Surrogate-model predictions

Compound  Space group  Case  Theory  Binding energy for neutral pair from neutral constituents (isolated defects minus complex) [eV]
alpha-Al2O3  R-3c  C on Al's site next to Li on Al's site  ML-predicted HSE06 hybrid DFT  5.2